Surrogate-model predictions

Task: estimate the ML-predicted r²SCAN+rVV10 result for the orthorhombic TiSi(001)/rhombohedral BiI$_3$(0001) interface (remark: this method failed a lab check: work of separation).
Answer: work of separation 0.72 J/m²

Q: What does ML-predicted r²SCAN+rVV10 give for the orthorhombic Rb$_2$Se$_3$(010)/cubic BaO(100) interface?
A: The work of separation is 0.36 J/m².

Task: estimate the ML-predicted r²SCAN+rVV10 result for the B2 ErMg(100)/cubic Cu$_3$Au(111) interface.
Answer: work of separation 2.91 J/m²

Q: What does ML-predicted r²SCAN+rVV10 give for the orthorhombic Y$_4$C$_5$(100)/tetragonal FePt(101) interface?
A: The work of separation is 1.87 J/m².

Task: estimate the ML-predicted r²SCAN+rVV10 result for the L12 CuAu$_3$(100)/marcasite-type CuSe$_2$(001) interface.
Answer: work of separation 1.82 J/m²

Q: What does ML-predicted r²SCAN+rVV10 give for the orthorhombic Fe$_3$C(010)/rosiaite-type PbSb$_2$O$_6$(11-20) interface (remark: this method failed a lab check: work of separation)?
A: The work of separation is 3.12 J/m².

Task: estimate the ML-predicted r²SCAN+rVV10 result for K(110) in contact with Mo-terminated MoB$_2$(0001) (rhombohedral MoB$_2$ structure) (remark: this method has passed no lab check, and failed one on pairs that react).
Answer: work of separation 1.09 J/m²

Q: What does ML-predicted r²SCAN+rVV10 give for the hexagonal TaSi$_2$(10-11)/hexagonal Ti(10-10) interface?
A: The work of separation is 4.65 J/m².

Q: What does ML-predicted r²SCAN+rVV10 give for the orthorhombic Bi$_2$GeO$_5$(100)/β-NaN$_3$(01-12) interface?
A: The work of separation is 0.67 J/m².

Task: estimate the ML-predicted r²SCAN+rVV10 result for P63/mmc Pm(0001) on P-3m1 SrZn2P2(0001) (remark: this method failed a lab check: work of separation).
Answer: work of separation 2.19 J/m²

Task: estimate the ML-predicted r²SCAN+rVV10 result for Pm-3n Nb3Pt(110) on R-3m RbHoO2(10-14) (remark: this method failed a lab check: work of separation).
Answer: work of separation 1.77 J/m²

Q: What does ML-predicted r²SCAN+rVV10 give for Fe(110) on IrO2(100) (rutile structure) (remark: this method has passed no lab check, and failed one on pairs that react)?
A: The work of separation is 3.92 J/m².